Formula, Symmetry, Theory, Bulk modulus [GPa]
copper(II) iodide, P4_2/mnm, ML-DFT (r2SCAN), 18
NbTi3N4, P3m1, ML-DFT (r2SCAN), 302
Al7YLaNaC7, P3m1, ML-DFT (r2SCAN), 128
NOF6B, P1, ML-r2SCAN+rVV10, 15
Ba4Ga9Te3Au12, P6_3/m, ML-r2SCAN+rVV10, 68
Ni4As3OS4, R3, ML-DFT (r2SCAN), 104
Rh3SrP3, C2/m, ML-DFT (r2SCAN), 123
TlTi10RbS4O8, Pmmn, ML-DFT-PBEsol, 69
Zr8Si7Te9, P-4m2, ML-r2SCAN+rVV10, 54
Sc2Zn2O5, R3m, ML-DFT (r2SCAN), 163
RhGeO4, Cmmm, ML-DFT (r2SCAN), 254
Co3Ta4Te2, I4/mcm, ML-DFT (r2SCAN), 63